Machine-learning estimates, not calculations

ML-estimated HSE06 predicts that Al on Zr's site next to Mn on Zr's site in HfZrO4 in Pc (an ordered alloy) (remark: shallow levels aren't counted) has a ε(-2/-3) measured down from the conduction band edge of 2.6 eV.